Estimated by a model fitted to DFT

ZnF2(110) (P4_2/mnm)/CeO2(110) (Fm-3m) interface / ML-r²SCAN+rVV10 / interfacial work of separation 0.79 J/m2